ZrGaAg₂SnRh₂ (space group P4/mmm, tetragonal)
functional: ML-DFT-r2SCAN
450 nm reflectance: 49.5 %